- CoZn on amorphous Al2O3: ML-DFT-r2SCAN (remark: a learned potential made the glass) unrelaxed work of separation 0.84 J/m²
- Rb2SnS3 (C2/m), at 300 K: ML-r2SCAN+rVV10 isotopically pure lattice thermal conductivity 0.60 W/(m K)